Formula & Symmetry & Functional & Bulk modulus [GPa] \\
\hline
Zr3MoMn2 & #123 & ML-DFT (r2SCAN) & 96 \\